Approximate values: calculated results with some random noise added.

What does approximate r2SCAN+rVV10 give for the unrelaxed work of adhesion of monolayer α-In2Se3 (octahedral In down) on Os(0001) (remark: the sheet didn't stay whole)? about 2.2 J/m².
For single-layer ZrS2/RuAl(110) (remark: the sheet didn't stay whole), the unrelaxed work of adhesion expected from approximate r2SCAN+rVV10 is about 2.5 J/m².
Applied to single-layer antimonene/VTe2, approximate r2SCAN+rVV10 gives the unrelaxed work of adhesion as 0.21 J/m².
The unrelaxed work of adhesion for single-layer PtSe2/Ru(10-10) (remark: the sheet didn't stay whole), according to approximate r2SCAN+rVV10, is about 1.9 J/m².
For the unrelaxed work of adhesion for monolayer HfSe2 on Ti3C2Cl2, the approximate r2SCAN+rVV10 value is about 0.34 J/m².
The short answer is that the approximate r²SCAN unrelaxed W_sep for a W3Re gate on Al2O3 (remark: a learned potential made the glass) is 2.97 J/m².
Here the unrelaxed W_sep for a largely disordered LuNi gate on ZrO2, with 2 O/nm² at the interface (remark: a learned potential made the glass) is given by approximate r²SCAN as 5.0 J/m².
The approximate r2SCAN+rVV10 data give the unrelaxed work of adhesion for monolayer HfS2 on Sn(100) as 0.24 J/m².
Note on a Ni3Sb gate on SiO2 (remark: a learned potential made the glass): unrelaxed W_sep with approximate r²SCAN is 0.57 J/m².
The unrelaxed work of adhesion obtained with approximate r2SCAN+rVV10 for single-layer SnSe2/Sn(101) is about 0.9 J/m².
Note that the approximate r²SCAN unrelaxed W_sep for crystalline Sc on amorphous HfO2 with 2 O/nm² between them (remark: a learned potential made the glass) is about 4.48 J/m².
Approximate r2SCAN+rVV10 predicts the unrelaxed work of adhesion for monolayer MoSSe (S side down) on PdTe2 to be 0.57 J/m².
We consider a largely disordered LaNb gate on ZrO2, with 7 O/nm² at the interface (remark: a learned potential made the glass), for which the approximate r²SCAN unrelaxed W_sep is about 4.3 J/m².
Evaluating the unrelaxed W_sep for a crystalline Zr3HfN4 gate on Al2O3 (remark: a learned potential made the glass) with approximate r²SCAN gives 1.1 J/m².
